Estimates for ideal, clean interfaces

Calculations on Pm-3m PrMg(100) on Pnma Nb2C(100) with estimated r2SCAN+rVV10 yield a work of separation (WoS) of 3 J m⁻².
Calculations on the Cu3Au(111)/PbF2(111) interface with estimated r2SCAN+rVV10 (remark: this method failed a lab check: a work of adhesion's change between two substrates) yield an interfacial cleavage energy of 0.8 J m⁻².
With estimated r2SCAN+rVV10, we obtain for Pbca ZnSb(100)/P21/c Bi2O3(10-1) a work of separation (WoS) of 0.4 J m⁻².
Calculations on Pnma NiGe(001)/P4/nmm WO3(001) with estimated r2SCAN+rVV10 (remark: this method failed a lab check: work of separation) yield a work of separation (WoS) of 0.7 J m⁻².
With estimated r2SCAN+rVV10, we obtain for P6/mmm YGa2(10-11)/Fm-3m Li2O(111) (remark: this method failed a lab check: work of separation) a work of separation (WoS) of 0.7 J m⁻².
With estimated r2SCAN+rVV10, we obtain for Fm-3m Pd(100)/R-3m TlSbTe2(01-12) (remark: this method failed a lab check: work of separation) a work of separation (WoS) of 2.5 J m⁻².
Calculations on Fd-3m YNi2(111) on Pm-3m LaB6(111) with estimated r2SCAN+rVV10 yield a work of separation (WoS) of 2.5 J m⁻².
Calculations on I4/mmm WSi2(110)/Pm-3m YbIn(100) with estimated r2SCAN+rVV10 yield a work of separation (WoS) of 2.5 J m⁻².
With estimated r2SCAN+rVV10, we obtain for R-3m LiCoO2(10-14)/R-3m NaYS2(10-14) a work of separation (WoS) of 0.6 J m⁻².
With estimated r2SCAN+rVV10, we obtain for Pm-3m BaZrO3(100) on Fd-3m Si(110) a work of separation (WoS) of 1.1 J m⁻².
With estimated r2SCAN+rVV10, we obtain for Pm-3m ZrRh3(100) on P4/nmm LaOCl(001) (remark: this method failed a lab check: work of separation) a work of separation (WoS) of 1 J m⁻².
Calculations on Pnma IrSi(011)/R-3m KBiS2(11-20) with estimated r2SCAN+rVV10 (remark: this method failed a lab check: work of separation) yield a work of separation (WoS) of 0.9 J m⁻².
Calculations on P4/mmm Ba2Nb5O9(001)/P6/mmm HfB2(0001) with estimated r2SCAN+rVV10 yield a work of separation (WoS) of 2.4 J m⁻².
Calculations on Pm-3m HfRu(110)/Fd-3m MgAl2O4(110) with estimated r2SCAN+rVV10 (remark: this method failed a lab check: work of separation) yield a work of separation (WoS) of 2 J m⁻².
With estimated r2SCAN+rVV10, we obtain for P6/mmm YSi2(11-20)/I4/mmm Ba2PbO4(112) (remark: this method failed a lab check: work of separation) a work of separation (WoS) of 2.4 J m⁻².
With estimated r2SCAN+rVV10, we obtain for Cmc21 Sr2Nb2O7(010) on R3c BiFeO3(11-20) a work of separation (WoS) of 1.2 J m⁻².
With estimated r2SCAN+rVV10, we obtain for P-421m BaTe3(100)/F-43m BP(110) a work of separation (WoS) of 0.8 J m⁻².
Calculations on P4/mmm MnAl(201)/P21/c La2SiO5(100) with estimated r2SCAN+rVV10 (remark: this method failed a lab check: work of separation) yield a work of separation (WoS) of 1.3 J m⁻².
With estimated r2SCAN+rVV10, we obtain for Pnma Ir2Si(100)/P-6m2 MoC(10-11) a work of separation (WoS) of 5.1 J m⁻².
Calculations on Ccce AuSn4(001)/I41/amd TbPO4(110) with estimated r2SCAN+rVV10 (remark: this method failed a lab check: work of separation) yield a work of separation (WoS) of 0.4 J m⁻².
With estimated r2SCAN+rVV10, we obtain for P3121 Te(10-10)/Fm-3m RbF(100) a work of separation (WoS) of 0.2 J m⁻².
With estimated r2SCAN+rVV10, we obtain for I4/mcm Ir3Si(001)/P213 RuGe(100) (remark: this method failed a lab check: work of separation) a work of separation (WoS) of 4 J m⁻².
With estimated r2SCAN+rVV10, we obtain for Pbcn Rh2S3(010)/Fd-3m MgRh2O4(110) a work of separation (WoS) of 2.2 J m⁻².
With estimated r2SCAN+rVV10, we obtain for I4/mmm TiH2(112) on Pm-3m NdCd(110) a work of separation (WoS) of 2 J m⁻².